1. In$_x$Ga$_{1-x}$As (x = 0.5)/Cd$_x$Mg$_{1-x}$S (x = 0.3125) heterojunction grown on Cd$_{0.3125}$Mg$_{0.6875}$S(001): ML-HSE06+SOC (remark: this method failed a lab check) band offset CBM(Cd$_{0.3125}$Mg$_{0.6875}$S) − CBM(In$_{0.5}$Ga$_{0.5}$As) 0.58 eV
2. In$_x$Ga$_{1-x}$As (x = 0.875)/In$_x$Al$_{1-x}$As (x = 0.4375) heterojunction grown on InP(001): ML-HSE06+SOC (remark: this method failed a lab check) band offset CBM(In$_{0.4375}$Al$_{0.5625}$As) − CBM(In$_{0.875}$Ga$_{0.125}$As) 0.76 eV
3. CdTe/In$_x$Al$_{1-x}$As (x = 0.875) heterojunction grown on CdTe(001): ML-HSE06+SOC (remark: this method failed a lab check) band offset CBM(In$_{0.875}$Al$_{0.125}$As) − CBM(CdTe) -1.01 eV
4. Si$_{1-x}$Ge$_x$ (x = 0.625)/Si$_{1-x}$Ge$_x$ (x = 0.28125) heterojunction grown on Si$_{0.75}$Ge$_{0.25}$(001): ML-HSE06+SOC (remark: this method failed a lab check) band offset CBM(Si$_{0.71875}$Ge$_{0.28125}$) − CBM(Si$_{0.375}$Ge$_{0.625}$) -0.16 eV
5. In$_{0.4375}$Ga$_{0.5625}$As$_{0.1875}$P$_{0.8125}$/Si$_{1-x}$Ge$_x$ (x = 0.125) heterojunction grown on Si(001): ML-HSE06+SOC (remark: this method failed a lab check) band offset CBM(Si$_{0.875}$Ge$_{0.125}$) − CBM(In$_{0.4375}$Ga$_{0.5625}$As$_{0.1875}$P$_{0.8125}$) -0.30 eV
6. In$_x$Ga$_{1-x}$P (x = 0.5)/Si$_{1-x}$Ge$_x$ (x = 0.1875) heterojunction grown on In$_{0.25}$Ga$_{0.75}$As(110): ML-HSE06+SOC (remark: this method failed a lab check) band offset CBM(Si$_{0.8125}$Ge$_{0.1875}$) − CBM(In$_{0.5}$Ga$_{0.5}$P) -0.39 eV
7. AlN/Mg0.25Cd0.0625Zn0.6875O on GaN(0001): ML-HSE06+SOC (remark: this method failed a lab check) band offset CBM(Mg$_{0.25}$Cd$_{0.0625}$Zn$_{0.6875}$O) − CBM(AlN) -1.54 eV
8. InAs/In0.125Al0.6875Ga0.1875Sb on InP(001): ML-HSE06+SOC (remark: this method failed a lab check) band offset CBM(In$_{0.125}$Al$_{0.6875}$Ga$_{0.1875}$Sb) − CBM(InAs) 1.04 eV
9. Al$_x$Ga$_{1-x}$Sb (x = 0.9375)/Al$_x$Ga$_{1-x}$Sb (x = 0.25) heterojunction grown on GaSb(001): ML-HSE06+SOC (remark: this method failed a lab check) band offset CBM(Al$_{0.25}$Ga$_{0.75}$Sb) − CBM(Al$_{0.9375}$Ga$_{0.0625}$Sb) -0.23 eV
10. Al$_x$Ga$_{1-x}$N (x = 0.5)/In$_{0.25}$Al$_{0.125}$Ga$_{0.625}$N heterojunction grown on GaN(10$\bar{1}$0): ML-HSE06+SOC (remark: this method failed a lab check) band offset CBM(In$_{0.25}$Al$_{0.125}$Ga$_{0.625}$N) − CBM(Al$_{0.5}$Ga$_{0.5}$N) -0.96 eV
11. ZnTe/In$_x$Al$_{1-x}$P (x = 0.875) heterojunction grown on InP(110): ML-HSE06+SOC (remark: this method failed a lab check) band offset CBM(In$_{0.875}$Al$_{0.125}$P) − CBM(ZnTe) -0.97 eV
12. In$_{0.1875}$Al$_{0.8125}$As$_{0.875}$Sb$_{0.125}$/Al$_{0.375}$Ga$_{0.625}$As$_{0.3125}$P$_{0.6875}$ heterojunction grown on In$_{0.8125}$Al$_{0.1875}$P(001): ML-HSE06+SOC (remark: this method failed a lab check) band offset CBM(Al$_{0.375}$Ga$_{0.625}$As$_{0.3125}$P$_{0.6875}$) − CBM(In$_{0.1875}$Al$_{0.8125}$As$_{0.875}$Sb$_{0.125}$) -0.30 eV
13. Al$_x$Ga$_{1-x}$As (x = 0.1875)/In$_{0.8125}$Al$_{0.0625}$Ga$_{0.125}$As$_{0.375}$P$_{0.625}$ heterojunction grown on GaAs(001): ML-HSE06+SOC (remark: this method failed a lab check) band offset CBM(In$_{0.8125}$Al$_{0.0625}$Ga$_{0.125}$As$_{0.375}$P$_{0.625}$) − CBM(Al$_{0.1875}$Ga$_{0.8125}$As) -0.34 eV
14. In0.125Ga0.875N/In0.25Ga0.75N on In0.0625Al0.9375N(0001): ML-HSE06+SOC (remark: this method failed a lab check) band offset CBM(In$_{0.25}$Ga$_{0.75}$N) − CBM(In$_{0.125}$Ga$_{0.875}$N) -0.32 eV
15. Hg$_x$Mg$_{1-x}$Se (x = 0.5625)/MgTe heterojunction grown on GaSb(001): ML-HSE06+SOC (remark: this method failed a lab check) band offset CBM(MgTe) − CBM(Hg$_{0.5625}$Mg$_{0.4375}$Se) 1.72 eV
16. In$_{0.5}$Ga$_{0.5}$As$_{0.4375}$P$_{0.5625}$/GaAs$_{1-x}$Sb$_x$ (x = 0.1875) heterojunction grown on InP(001): ML-HSE06+SOC (remark: this method failed a lab check) band offset CBM(GaAs$_{0.8125}$Sb$_{0.1875}$) − CBM(In$_{0.5}$Ga$_{0.5}$As$_{0.4375}$P$_{0.5625}$) -0.06 eV